Estimated by a model fitted to DFT

Q: What does estimated r2SCAN+rVV10 give for I-42d SiO2(110) on I4/mcm Ba3SiO5(001)?
A: The work per unit area to separate the interface into two free surfaces is 2.46 J/m2.

Q: What does estimated r2SCAN+rVV10 give for a film of LaGa2(0001) on hexagonal Si3N4(0001) (remark: this method failed a lab check: work of separation)?
A: The work per unit area to separate the interface into two free surfaces is 3.33 J/m2.

Q: What does estimated r2SCAN+rVV10 give for a film of Na3AgO2(001) on ZnSiAs2(100)?
A: The work per unit area to separate the interface into two free surfaces is 0.35 J/m2.

Q: What does estimated r2SCAN+rVV10 give for a film of MgAg(110) on InGaO3(0001) (remark: this method failed a lab check: work of separation)?
A: The work per unit area to separate the interface into two free surfaces is 1.95 J/m2.

Task: estimate the estimated r2SCAN+rVV10 result for a film of KCl(100) on Ba3Nb2O8(0001).
Answer: work per unit area to separate the interface into two free surfaces 0.38 J/m2

Task: estimate the estimated r2SCAN+rVV10 result for Im-3m V(100) on I4/mcm TlInSe2(211) (remark: this method failed a lab check: work of separation).
Answer: work per unit area to separate the interface into two free surfaces 2.66 J/m2

Task: estimate the estimated r2SCAN+rVV10 result for Pmmn Cu3Sn(100) on Pm-3m TmAu(110).
Answer: work per unit area to separate the interface into two free surfaces 2.4 J/m2

Task: estimate the estimated r2SCAN+rVV10 result for P4/mmm NbIr(100) on Pnma NaMgF3(001) (remark: this method failed a lab check: work of separation).
Answer: work per unit area to separate the interface into two free surfaces 1.11 J/m2

Task: estimate the estimated r2SCAN+rVV10 result for a film of AcH2(111) on Pt3Si(110).
Answer: work per unit area to separate the interface into two free surfaces 2.91 J/m2

Q: What does estimated r2SCAN+rVV10 give for P-6m2 WC(10-11) on P-6m2 TaN(10-10)?
A: The work per unit area to separate the interface into two free surfaces is 3.52 J/m2.

Q: What does estimated r2SCAN+rVV10 give for a film of CuTe(001) on KMgF3(100) (remark: this method failed a lab check: work of separation)?
A: The work per unit area to separate the interface into two free surfaces is 0.22 J/m2.

Q: What does estimated r2SCAN+rVV10 give for TiAl(101) on Ta2C(01−11) (anti-CdI2 structure) (remark: this method has passed no lab check, and failed one on pairs that react)?
A: The reversible work per unit area to separate the interface into two free surfaces is 3.86 J/m2.

Q: What does estimated r2SCAN+rVV10 give for P63/mmc Co(10-11) on I41/amd CaCrO4(110) (remark: this method failed a lab check: work of separation)?
A: The work per unit area to separate the interface into two free surfaces is 1.43 J/m2.

Q: What does estimated r2SCAN+rVV10 give for Im-3m V(111) on R-3m Bi4Se3(0001)?
A: The work per unit area to separate the interface into two free surfaces is 2.9 J/m2.

Q: What does estimated r2SCAN+rVV10 give for a film of YScO3(100) on Ge(110)?
A: The work per unit area to separate the interface into two free surfaces is 1.34 J/m2.

Task: estimate the estimated r2SCAN+rVV10 result for Li(110) bonded to LaAlO3(10−10) (rhombohedral perovskite structure) (remark: this method failed a lab check: a work of adhesion's change between two substrates).
Answer: reversible work per unit area to separate the interface into two free surfaces 1.22 J/m2

Q: What does estimated r2SCAN+rVV10 give for a film of Zr(0001) on TiAl(101)?
A: The work per unit area to separate the interface into two free surfaces is 3.62 J/m2.

Q: What does estimated r2SCAN+rVV10 give for a film of Co2MnSi(110) on FePt(101)?
A: The work per unit area to separate the interface into two free surfaces is 3.96 J/m2.

Task: estimate the estimated r2SCAN+rVV10 result for a film of PtSn(10-10) on SrSn(111).
Answer: work per unit area to separate the interface into two free surfaces 1.52 J/m2

Q: What does estimated r2SCAN+rVV10 give for Fd-3m LiGa(111) on Im-3m Li(111)?
A: The work per unit area to separate the interface into two free surfaces is 1.13 J/m2.

Q: What does estimated r2SCAN+rVV10 give for Pnma YCuS2(001) on I-42d CuPN2(100)?
A: The work per unit area to separate the interface into two free surfaces is 0.94 J/m2.

Q: What does estimated r2SCAN+rVV10 give for a film of ScRh3(110) on VH2(111)?
A: The work per unit area to separate the interface into two free surfaces is 3.32 J/m2.

Task: estimate the estimated r2SCAN+rVV10 result for a film of SrTl(100) on ZrW2(100).
Answer: work per unit area to separate the interface into two free surfaces 2.88 J/m2

Task: estimate the estimated r2SCAN+rVV10 result for a film of TiW(111) [bcc (111)] on cubic ZnS(111)A (remark: this method failed a lab check: work of separation).
Answer: work per unit area to separate the interface into two free surfaces 2.79 J/m2

Task: estimate the estimated r2SCAN+rVV10 result for a film of Y2C(0001) on Y4C5(100).
Answer: work per unit area to separate the interface into two free surfaces 1.4 J/m2

Q: What does estimated r2SCAN+rVV10 give for Fm-3m ThP(100) on P63/mmc Cd(0001)?
A: The work per unit area to separate the interface into two free surfaces is 1.14 J/m2.

Task: estimate the estimated r2SCAN+rVV10 result for Y(0001) on NiSi2(111) (fluorite structure) (remark: this method has passed no lab check, and failed one on pairs that react).
Answer: reversible work per unit area to separate the interface into two free surfaces 3.03 J/m2

Q: What does estimated r2SCAN+rVV10 give for a film of DyNiSb(110) on cubic C(110)?
A: The work per unit area to separate the interface into two free surfaces is 3.1 J/m2.

Task: estimate the estimated r2SCAN+rVV10 result for Au(111) bonded to ZrN(110) (rock salt structure) (remark: this method has passed no lab check, and failed one on pairs that react).
Answer: reversible work per unit area to separate the interface into two free surfaces 2.88 J/m2

Q: What does estimated r2SCAN+rVV10 give for a film of VRh3(100) on SrTl(100)?
A: The work per unit area to separate the interface into two free surfaces is 2.95 J/m2.

Q: What does estimated r2SCAN+rVV10 give for a film of BiAlO3(11-20) on LuNiSb(110)?
A: The work per unit area to separate the interface into two free surfaces is 2.02 J/m2.

Task: estimate the estimated r2SCAN+rVV10 result for a film of ScPt(110) on NdSe(100).
Answer: work per unit area to separate the interface into two free surfaces 1.41 J/m2